crystal; symmetry; functional; static dielectric constant
CsAl2VO6; I41/a; ML-hybrid DFT (HSE06); 6.7
SrZrGeO5; P21/c; ML-DFT (r2SCAN); 15.5